Output of a DFT surrogate for materials that may not exist

BeSb2N4H8Zn4 (C2/c) by ML-r²SCAN+rVV10 -> estimated band gap with spin-orbit coupling 2.11 eV
Tl<sub>2</sub>Sc<sub>2</sub>Sb<sub>3</sub>PSe<sub>14</sub> (P-1) by ML-HSE06 hybrid DFT -> estimated band gap with spin-orbit coupling 1.65 eV
Bi<sub>6</sub>YS<sub>12</sub> (R-3) by ML-r2SCAN meta-GGA -> estimated band gap with spin-orbit coupling 0.00 eV
Y<sub>6</sub>SiSn<sub>2</sub>Pd<sub>9</sub> (P2<sub>1</sub>/c) by ML-r2SCAN meta-GGA -> estimated band gap with spin-orbit coupling 0.00 eV
Cd<sub>2</sub>LiF<sub>8</sub> (C2/m) by ML-r2SCAN meta-GGA -> estimated band gap with spin-orbit coupling 0.09 eV
SnAgLu (P6<sub>3</sub>mc) by ML-r2SCAN meta-GGA -> estimated band gap with spin-orbit coupling 0.00 eV
Ir5Al6 (Immm) by ML-r2SCAN meta-GGA -> estimated band gap with spin-orbit coupling 0.00 eV
Mg<sub>5</sub>Te<sub>3</sub>O<sub>14</sub> (Cmce) by ML-r2SCAN meta-GGA -> estimated band gap with spin-orbit coupling 2.58 eV
W<sub>2</sub>In<sub>2</sub>O<sub>5</sub> (C2/m) by ML-r2SCAN meta-GGA -> estimated band gap with spin-orbit coupling 0.02 eV
CrW2Te2S4 (Pc) by ML-r²SCAN+rVV10 -> estimated band gap with spin-orbit coupling 0.00 eV
NiYbLiF<sub>6</sub> (P-31c) by ML-r2SCAN meta-GGA -> estimated band gap with spin-orbit coupling 0.62 eV
Ho2F2Zn (Cmmm) by ML-r2SCAN meta-GGA (remark: 4f levels left out) -> estimated band gap with spin-orbit coupling 0.02 eV
Fe<sub>2</sub>Ca<sub>2</sub>LiAs<sub>3</sub> (C2/c) by ML-r2SCAN meta-GGA -> estimated band gap with spin-orbit coupling 0.26 eV
InScZnSe<sub>3</sub> (P2<sub>1</sub>/m) by ML-HSE06 hybrid DFT -> estimated band gap with spin-orbit coupling 1.63 eV
ordered Rb<sub>0.5</sub>Na<sub>0.5</sub>FeI<sub>2</sub>Cl<sub>2</sub> (Fdd2) by ML-HSE06 hybrid DFT -> estimated band gap with spin-orbit coupling 2.25 eV
BaSbF<sub>7</sub> (Cm) by ML-HSE06 hybrid DFT -> estimated band gap with spin-orbit coupling 6.03 eV